Estimates, from a fitted model

Columns: ML-estimated ΔH_f [eV/atom]; ML-estimated volume per atom V₀ [Å³/atom]; ML-estimated highest phonon frequency ω_max [cm⁻¹]; ML-estimated Young's modulus [GPa]
I2O7: -0.14, 14.39, 910, 58
BrCl6Ga: -0.74, 29.6, 480, 11
Bi3Se5: -0.28, 28.3, 180, 49
Ni3Sc: -0.43, 12.80, 290, 180
LiIrO2: -1.28, 9.85, 570, 150
HfZnO3: -3.00, 11.45, 700, 210
RbBrO4: -0.50, 18.05, 900, 20
Ga3Si: -0.05, 19.16, 310, 90